# Machine-learning estimates for materials that may not exist

| Formula | Theory | Remark | Result |
|---|---|---|---|
| junction between Al0.0625Ga0.9375As0.375P0.625 and Al0.1875Ga0.8125As0.5P0.5 (substrate: GaAs(110)) | ML-HSE06 + spin-orbit coupling | this method failed a lab check | valence band discontinuity ΔEv (positive if higher in Al0.0625Ga0.9375As0.375P0.625) 0.0 eV |
| junction between In0.0625Al0.75Ga0.1875N and AlN (substrate: GaN(0001)) | ML-HSE06 + spin-orbit coupling | this method failed a lab check | valence band discontinuity ΔEv (positive if higher in In0.0625Al0.75Ga0.1875N) 0.1 eV |